Properties predicted by machine learning for materials that may not exist (not first-principles results).

Bi₂Co₁₅Zn₄Mn₆Ho₄ [R3m, rhombohedral]
functional: ML-r²SCAN
remark: 4f levels left out
estimated VBM–CBM gap: 0.0 eV

CdSeTe (62.5% Te)/MgSeTe (93.75% Te) heterojunction, coherently strained to (001)-oriented CdTe
functional: ML-HSE06+SOC
remark: this method failed a lab check
E_v(CdSe₀.₃₇₅Te₀.₆₂₅) - E_v(MgSe₀.₀₆₂₅Te₀.₉₃₇₅): 0.5 eV

TaPd₂ deposited on AlAs(001)
functional: ML-r²SCAN
energy per unit interface area: 0.7 J/m²

HfO₂ [P2₁/c, monoclinic], point defect Y_Hf
functional: ML-PBE0
remark: further charges may be stable
(0/-) CTL above the VBM: 0.9 eV

β-Al1.25Ga0.75O3/β-Al1.5In0.25Ga0.25O3 on β-Ga2O3(−201)
functional: an ML model of a dielectric-dependent hybrid+SOC
remark: this method failed a lab check
E_c(β-Al₁.₅In₀.₂₅Ga₀.₂₅O₃) - E_c(β-Al₁.₂₅Ga₀.₇₅O₃): 0.0 eV

Ba₃Se₂O [P3̄m1, trigonal]
functional: ML-r²SCAN and r²SCAN+rVV10
static dielectric constant ε_0: 19

AgSO₄·5H₂O [P1̄, triclinic]
functional: ML-r²SCAN+rVV10
hole effective mass m_h*: 15 mₑ

Ir(111)–Zr-ended Zr₂SnC(0001) interface
functional: ML-r²SCAN+rVV10
remark: this method failed a lab check
W_sep: 5.8 J/m²

ScPC₂ (112̄0) [P3m1, trigonal]
functional: ML-r²SCAN
surface energy per unit area: 1.7 J/m²

PtSe₂ monolayer in contact with Fe(110)
functional: ML-r²SCAN+rVV10
energy per unit area to separate the interface into unrelaxed slabs: 1.8 J/m²

CoMo₂NbB₃ (110) [Pmm2, orthorhombic]
functional: ML-r²SCAN
surface energy per unit area: 3.4 J/m²

Ba₄IrZr₅ [P4/mmm, tetragonal]
functional: ML-r²SCAN
intraband plasma frequency: 2.6 eV